ML estimates for materials that may not exist (not simulated directly):

RuAl(110)–OsO<sub>2</sub>(101) interface
functional: ML-r²SCAN+rVV10
remark: this method failed a lab check
work of separation: 3.0 J/m²